Machine-learning estimates, not calculations

Within estimated r2SCAN+rVV10, orthorhombic SiS2(100) with a rhombohedral NaHoS2(10-14) overlayer is found to have a work of separation W_sep of 0.17 J m-2.
Within estimated r2SCAN+rVV10, C40 NbGe2(10-10) with a cubic MgAu(110) overlayer is found to have a work of separation W_sep of 1.88 J m-2.